Surrogate-model predictions

Formula, Method, Remark, Separation work [J m⁻²]
Immm V3B4 (001)/Pm-3m LaB6 (111) interface, ML-predicted r2SCAN+rVV10, -, 2.99
Pbcn Mo2C (111)/Fdd2 Ag2O3 (010) interface, ML-predicted r2SCAN+rVV10, this method failed a lab check: work of separation, 6.91
P63/mmc Ta3AlC2 (0001)/Fm-3m KF (100) interface, ML-predicted r2SCAN+rVV10, this method failed a lab check: work of separation, 0.42
P63/mmc Cr2AlC (0001)/R-3m PdCoO2 (0001) interface, ML-predicted r2SCAN+rVV10, -, 6.71